Estimated by a model fitted to DFT

P63/mmc Co(10-11) on C2/m MgV2O6(001) / estimated r2SCAN+rVV10 (remark: this method failed a lab check: work of separation) / interfacial work of separation: 1.53 J/m^2
cubic TmMg(100) on D88 Ti5Si3(0001) / estimated r2SCAN+rVV10 / interfacial work of separation: 2.91 J/m^2
cubic Ir3Ge7(100) on cubic CoSi(100) / estimated r2SCAN+rVV10 / interfacial work of separation: 2.55 J/m^2
P6/mmm TaB2(10-11) on F-43m TmNiSb(100) / estimated r2SCAN+rVV10 (remark: this method failed a lab check: work of separation) / interfacial work of separation: 2.37 J/m^2
hexagonal AlN(10-10) on rhombohedral AgScO2(01-12) / estimated r2SCAN+rVV10 / interfacial work of separation: 1.58 J/m^2
Pm-3m ScPd3(100) on Fd-3m LaMg2(100) / estimated r2SCAN+rVV10 / interfacial work of separation: 3.12 J/m^2
Ibam Ba2ZnAs2(110) on P-3m1 Nd2O3(0001) / estimated r2SCAN+rVV10 / interfacial work of separation: 0.52 J/m^2
cubic Ge(111) on CaFe2O4-type SrY2O4(101) / estimated r2SCAN+rVV10 / interfacial work of separation: 1.33 J/m^2